Rb6ZrB2Mo4O20 (space group P-1); ML-DFT-r2SCAN; effective mass of holes 33 m_0
P3121 BiPO4(0001) on Fd-3m Ge(100); ML-r2SCAN+rVV10 (remark: this method failed a lab check); work of separation per unit area 1.06 J/m^2